Output of a DFT surrogate for real and hypothetical materials (not calculations):

With ML-r2SCAN meta-GGA, we obtain for Si5Ni3Rh2 in Cmcm, No. 63 a modulus of rigidity of 88 GPa. Calculations on TiAl2Zn2Co8P16Se3 in P4/mmm, No. 123 with ML-r2SCAN meta-GGA yield a modulus of rigidity of 73 GPa. Calculations on TbMnZr in P-62m, No. 189 with ML-r2SCAN meta-GGA yield a modulus of rigidity of 33.4 GPa. With ML-r2SCAN meta-GGA, we obtain for NbNi6Al in Pm-3m a modulus of rigidity of 108 GPa. With ML-r2SCAN meta-GGA, we obtain for Sr3Zn4Ga2 in C2/m, No. 12 a modulus of rigidity of 23.0 GPa. With ML-DFT-LDA, we obtain for ordered Sn0.5Ge0.5 in P63/mmc, No. 194 a modulus of rigidity of 33.7 GPa. Calculations on LaInBiSb in P21/m, No. 11 with ML-r²SCAN+rVV10 yield a modulus of rigidity of 31.2 GPa. Calculations on Ga2CuSi2NiAg2Ge2 in P2/c, No. 13 with ML-r2SCAN meta-GGA yield a modulus of rigidity of 34.7 GPa. With ML-r2SCAN meta-GGA, we obtain for ordered Zr1.5Ti0.5Ga2O7 in I-42m, No. 121 a modulus of rigidity of 74 GPa. With ML-r2SCAN meta-GGA, we obtain for Sc9Tl3O2 in P-3m1 a modulus of rigidity of 54 GPa. With ML-r2SCAN meta-GGA, we obtain for Hf2MgZr3Ag8Sb6As2 in P-42m, No. 111 a modulus of rigidity of 31.9 GPa. Calculations on LaNi3Cu2 in Cmmm, No. 65 with ML-r2SCAN meta-GGA yield a modulus of rigidity of 57 GPa.